Estimated by a model fitted to DFT

formula & space group & system & theory & migration barrier [eV] \\
\hline
Si3N4 & P63/m & Te migration by the interstitial mechanism, β-phase, charge +2 & ML-estimated r2SCAN & 0.21 \\
boron arsenide (BAs) & F-43m & La$_{\mathrm{i}}$ migration, zinc-blende, +1 charge state & surrogate r2SCAN & 2.43 \\